Within ML-HSE06, Os2Y3O9 (No. 166) is found to have a predicted VBM–CBM gap of 0.9 eV. Within ML-HSE06, C9H13Ta3O3 (P-1) is found to have a predicted VBM–CBM gap of 2.9 eV. Within ML-DD-r²SCANH with spin-orbit coupling, Y6MgLu4O16 (No. 12) is found to have a predicted VBM–CBM gap of 6.5 eV. KGa3Ge2O9 (P63/mmc) was studied in ML-HSE06, where its predicted VBM–CBM gap equals 4.7 eV. Cu2AlMnO4 (I-4m2) was studied in ML-HSE06, where its predicted VBM–CBM gap equals 1.5 eV. Within ML-HSE06, In3Si14C (No. 88) is found to have a predicted VBM–CBM gap of 0.0 eV. Within ML-HSE06, O2H8TiF5 (No. 62) is found to have a predicted VBM–CBM gap of 3.5 eV. Sb2Se2Te (No. 62) was studied in ML-HSE06, where its predicted VBM–CBM gap equals 0.8 eV. Mn4Al5Ni6As5O20 (C2/c) was studied in ML-HSE06, where its predicted VBM–CBM gap equals 2.3 eV. Sn2ZnPb2O7 (No. 113) was studied in ML-DD-r²SCANH with spin-orbit coupling, where its predicted VBM–CBM gap equals 3.5 eV. Ba6RhAu2S (P-1) was studied in ML-HSE06, where its predicted VBM–CBM gap equals 0.0 eV. Within ML-HSE06, strontium cyanate (SrC2O2N2) (No. 212) is found to have a predicted VBM–CBM gap of 6.0 eV. Within ML-HSE06, LaKPdP (Ama2) is found to have a predicted VBM–CBM gap of 0.0 eV. Within ML-HSE06, Zn(HSO4)2 (P21/c) is found to have a predicted VBM–CBM gap of 7.2 eV. AlGaBeSe4 (No. 82) was studied in ML-HSE06, where its predicted VBM–CBM gap equals 3.1 eV. Within ML-HSE06, MoCs5O4Br (No. 63) is found to have a predicted VBM–CBM gap of 2.0 eV. Li5AsS4I2 (No. 38) was studied in ML-HSE06, where its predicted VBM–CBM gap equals 2.7 eV. Within ML-HSE06, CuZr6I3Br16 (No. 43) is found to have a predicted VBM–CBM gap of 1.3 eV. Ag3SbS4 (No. 31) was studied in ML-HSE06, where its predicted VBM–CBM gap equals 1.2 eV. Within ML-PBE0, RbLa2O2N (P-3m1) is found to have a predicted VBM–CBM gap of 3.3 eV. LaScIn6N8 (R3) was studied in an ML model of an optimally tuned hybrid with spin-orbit coupling, where its predicted VBM–CBM gap equals 1.4 eV. Within ML-HSE06, AlAu2LaSi (No. 129) is found to have a predicted VBM–CBM gap of 0.0 eV. Er2Pb2O7 (No. 227) was studied in ML-HSE06 (remark: 4f levels left out), where its predicted VBM–CBM gap equals 2.3 eV. Within ML-HSE06, K3Y2USe6 (C2/m) is found to have a predicted VBM–CBM gap of 1.3 eV. Within ML-HSE06, CrMnK2Cl6 (No. 71) is found to have a predicted VBM–CBM gap of 2.9 eV. Al6RbSi2F27 (No. 187) was studied in ML-HSE06, where its predicted VBM–CBM gap equals 9.5 eV. NbCr2O8 (No. 12) was studied in ML-HSE06, where its predicted VBM–CBM gap equals 0.0 eV. Within ML-evGW0, Au2SiS3 (No. 2) is found to have a predicted VBM–CBM gap of 2.9 eV. As2Se2S (No. 58) was studied in ML-HSE06, where its predicted VBM–CBM gap equals 1.2 eV. Within ML-HSE06, YNaGeTe3S (No. 2) is found to have a predicted VBM–CBM gap of 1.3 eV. SnLa6Ge2Te3 (No. 12) was studied in ML-HSE06, where its predicted VBM–CBM gap equals 0.0 eV. Within ML-HSE06, C12H13Ta3O3 (No. 2) is found to have a predicted VBM–CBM gap of 3.0 eV.